Surrogate-model predictions

Calculations on As on O's site next to Be on Ti's site in tetragonal SrTiO3 (I4/mcm) with ML-hybrid DFT (HSE06) (remark: shallow levels aren't counted) yield a (1+/1-) level's depth below the conduction band minimum of 1.35 eV. Calculations on Pt hopping between interstitial positions in ordered zinc-blende In0.5Ga0.5As (neutral charge state) with estimated hybrid DFT (HSE06) yield a migration barrier of 0.52 eV. Calculations on a Zr-for-Al substitution complexed with a Mn-for-Al substitution in wurtzite AlN (P63mc) with ML-estimated hybrid DFT (HSE06) yield an E_bind (neutral pair from neutral constituents, isolated defects minus complex) of 3.06 eV. Calculations on F in an interstitial position complexed with a Ba-for-Zr substitution in monoclinic ZrO2 with surrogate hybrid DFT (HSE06) yield an E_bind (neutral pair from neutral constituents, isolated defects minus complex) of 1.53 eV. Calculations on Cd on B's site next to Nb on B's site in cubic BAs (F-43m) with ML-predicted hybrid DFT (HSE06) yield an E_bind (Cd_B¹⁻ + Nb_B²⁺ ⇌ (Cd_B–Nb_B)¹⁺, isolated defects minus complex) of 0.87 eV. With ML-estimated hybrid DFT (HSE06), we obtain for an O interstitial complexed with the Hf vacancy in m-HfO2 an E_bind (V_Hf²⁻ + O_i⁰ ⇌ (V_Hf–O_i)²⁻, isolated defects minus complex) of 2.07 eV. Calculations on a Zr-for-Al substitution complexed with a Ta-for-Al substitution in α-Al2O3 (R-3c) with ML-predicted hybrid DFT (HSE06) yield an E_bind (Ta_Al²⁺ + Zr_Al¹⁺ ⇌ (Ta_Al–Zr_Al)³⁺, isolated defects minus complex) of -0.71 eV. Calculations on N in an interstitial position complexed with a substitutional Zn atom in diamond cubic Si with ML-hybrid DFT (HSE06) (remark: shallow levels aren't counted) yield a (1+/0) level relative to the valence band maximum of 0.28 eV. With surrogate hybrid DFT (HSE06), we obtain for Ga on Si's site next to O on Si's site in zinc-blende SiGe (F-43m) (an ordered alloy) an E_bind (Ga_Si¹⁻ + O_Si²⁺ ⇌ (Ga_Si–O_Si)¹⁺, isolated defects minus complex) of 0.72 eV. With ML-estimated DFT (r2SCAN), we obtain for Ge hopping between interstitial positions in zinc-blende GaSb (2+ charge state) a migration barrier of 1.07 eV. Calculations on a Te-for-O substitution complexed with a Te-for-O substitution in ordered Hf0.5Zr0.5O2 (Pc) (an ordered alloy) with ML-estimated hybrid DFT (HSE06) (remark: shallow levels aren't counted) yield a (4+/2+) level relative to the valence band maximum of 1.77 eV. With ML-estimated hybrid DFT (HSE06), we obtain for diffusion of O-site Se via O vacancies in bixbyite Y2O3 (2+ charge state) a migration barrier of 1.89 eV. With estimated hybrid DFT (HSE06), we obtain for a P-for-Cd substitution complexed with a Cl-for-Te substitution in zinc-blende CdTe (F-43m) an E_bind (neutral pair from neutral constituents, isolated defects minus complex) of 1.25 eV. With ML-hybrid DFT (HSE06), we obtain for Ag on In's site next to S on P's site in zinc-blende InP (F-43m) an E_bind (Ag_In¹⁻ + S_P¹⁺ ⇌ (Ag_In–S_P)⁰, isolated defects minus complex) of 0.66 eV. Calculations on a Cd-for-Ga substitution complexed with a Ba-for-Ga substitution in cubic GaP with surrogate hybrid DFT (HSE06) (remark: shallow levels aren't counted) yield a donor ionization energy (1+/0) of 2.18 eV. With estimated hybrid DFT (HSE06), we obtain for a Si-for-O substitution complexed with a P-for-O substitution in hexagonal La2O3 an E_bind (P_O¹⁻ + Si_O⁰ ⇌ (P_O–Si_O)¹⁻, isolated defects minus complex) of 1.44 eV. With ML-DFT (r2SCAN), we obtain for I hopping between interstitial positions in 3C-SiC (1+ charge state) a migration barrier of 1.78 eV. With ML-DFT (r2SCAN), we obtain for Se migration by the vacancy mechanism in TaC (Fm-3m) (rock-salt, on Ta's site, paired with a vacancy of Ta) a migration barrier of 5.16 eV. Calculations on Mg on Zn's site next to W on Zn's site in InGaZnO4 (P2/m) (an ordered alloy) with estimated hybrid DFT (HSE06) yield an E_bind (Mg_Zn⁰ + W_Zn²⁺ ⇌ (Mg_Zn–W_Zn)²⁺, isolated defects minus complex) of 0 eV. Calculations on the O vacancy complexed with a Sc-for-Ga substitution in monoclinic Ga2O3 with surrogate hybrid DFT (HSE06) (remark: shallow levels aren't counted) yield a (2+/0) level relative to the valence band maximum of 2.79 eV. With ML-hybrid DFT (HSE06), we obtain for Cl in an interstitial position complexed with the O vacancy in wurtzite BeO an E_bind (V_O⁰ + Cl_i¹⁻ ⇌ (V_O–Cl_i)¹⁻, isolated defects minus complex) of 2.07 eV. With ML-predicted DFT (r2SCAN), we obtain for diffusion of Ag-site Ta via Ag vacancies in fcc Ag a migration barrier of 0.67 eV. With ML-estimated hybrid DFT (HSE06), we obtain for H in an interstitial position complexed with a La-for-Zn substitution in cubic ZnTe (remark: shallow levels aren't counted) a (2+/0) level relative to the valence band maximum of 0.76 eV. With ML-predicted hybrid DFT (HSE06), we obtain for a P-for-Ge substitution complexed with a Nb-for-Ge substitution in α-quartz GeO2 (remark: shallow levels aren't counted) a (1+/0) level relative to the valence band maximum of 4.66 eV. With estimated hybrid DFT (HSE06), we obtain for a Zn-for-Si substitution complexed with a Ni-for-Zr substitution in zircon-type ZrSiO4 an E_bind (Ni_Zr²⁻ + Zn_Si²⁻ ⇌ (Ni_Zr–Zn_Si)⁴⁻, isolated defects minus complex) of -1.03 eV. With ML-DFT (r2SCAN), we obtain for S hopping between interstitial positions in rutile SnO2 (4+ charge state) a migration barrier of 1.59 eV. With ML-predicted hybrid DFT (HSE06), we obtain for an Y-for-Ca substitution complexed with a Be-for-Ca substitution in cubic CaF2 an E_bind (neutral pair from neutral constituents, isolated defects minus complex) of 0.96 eV. With ML-hybrid DFT (HSE06), we obtain for Fe in an interstitial position complexed with a C interstitial in diamond (C) (remark: shallow levels aren't counted) a (2+/1+) level's depth below the conduction band minimum of 5.09 eV. Calculations on a Lu-for-Si substitution complexed with an As-for-Si substitution in β-Si3N4 with estimated hybrid DFT (HSE06) (remark: shallow levels aren't counted) yield a (2-/4-) level relative to the valence band maximum of 5.61 eV. With surrogate DFT (r2SCAN), we obtain for Ba migration by the vacancy mechanism in NiSi (Pnma) (orthorhombic, on Si's site, paired with a vacancy of Si) a migration barrier of 2.27 eV. With ML-predicted hybrid DFT (HSE06), we obtain for Sn on Ga's site next to interstitial Li in zinc-blende GaAs (F-43m) an E_bind (Sn_Ga¹⁺ + Li_i¹⁺ ⇌ (Sn_Ga–Li_i)²⁺, isolated defects minus complex) of -0.32 eV. With ML-predicted hybrid DFT (HSE06), we obtain for C in an interstitial position complexed with O on the Sc site in cubic Sc2O3 (remark: shallow levels aren't counted) a (3-/4-) level relative to the valence band maximum of 5.05 eV.